These calculated values have been blurred a little, so none is exact

According to approximate HSE06, Va_C-N_C in β-CSi has a transition level above valence band (+2/+1) of 1.48 eV.
At the approximate HSE06 level, Va_P-Se_P in zinc-blende InP (F-43m) (remark: at or just beyond a band edge in HSE06) shows a transition level above valence band (+4/+2) of 0.07 eV.
According to approximate HSE06, a vacancy of O next to interstitial H in alpha-SnO (P4/nmm) (remark: the atom fills the vacancy) has a binding energy (positive if they attract) (Fermi level at the conduction band's bottom) of 1.1 eV.
According to approximate HSE06, Al_C-Al_C in cubic diamond (C) has a binding energy (positive if they attract) (Al_C(-1) + Al_C(0) → Al_C–Al_C(-1)) of -0.38 eV.
At the approximate HSE06 level, Mg_Zr-C_O in baddeleyite (O2Zr) shows a transition level above valence band (+2/0) of 3.49 eV.
According to approximate r2SCAN, Ta diffusing interstitially in β-Ga2O3 (C2/m) (q=+5) (remark: In r2SCAN a form with the displaced host atom further from the guest, or the host further rearranged, lies up to 0.3 eV below the lowest compact form; The r2SCAN search in 240 sites also met a path whose top is at only about 1.6 eV) has a migration barrier (along [0 1 0]) of 2.02 eV.
According to approximate r2SCAN, Cr diffusing interstitially in tetragonal O3SrTi (I4/mcm) (q=+2, unpaired electrons: 4) (remark: The search reached its limit of time before it had tried every likely hop, so a lower path is likelier than usual; The lowest form's or the saddle's largest moves, in the smaller cell and then in HSE06, add up to over 0.8 Å, so HSE06's value is less sure) has a migration barrier (in all three dimensions) of 1.55 eV.
According to approximate r2SCAN, Cu diffusing interstitially in rhombohedral LiO3Ta (R3c) (q=+2, unpaired electrons: 1) has a migration barrier (within the (0 0 1) plane) of 0.68 eV.
According to approximate HSE06, Va_O-C_Al in corundum (Al2O3) (remark: C_Al–v_O can rearrange into a lower defect) has a binding energy (positive if they attract) (C_Al(+1) + v_O(0) → C_Al–v_O(+1)) of 1.6 eV.
At the approximate HSE06 level, Ti_Hf-Ca_Hf in monoclinic HfO2 (P2_1/c) (remark: the host may rearrange around Ca_Hf–Ti_Hf(0); the host may rearrange around Ca_Hf(0)) shows a binding energy (positive if they attract) (between neutral defects) of 0.67 eV.
According to approximate HSE06, Cl on S's site next to F on S's site in 2H-MoS2 (P63/mmc) has a transition level above valence band (+1/0) of 0.48 eV.
At the approximate HSE06 level, Sc_Al-S_N in wurtzite AlN (remark: at or just beyond a band edge in HSE06) shows a transition level above valence band (0/-1) of 5.91 eV.